Estimates from a network trained on simulations for known or invented materials (not calculations)

Q: What does ML-r2SCAN give for a (001)-oriented surface of AuSi2 (Pnma, orthorhombic)?
A: The work function is 4.7 eV.

Task: estimate the ML-r2SCAN result for Al4Ga3AgBa2 (P-4m2, tetragonal).
Answer: enthalpy of formation -0.4 eV/atom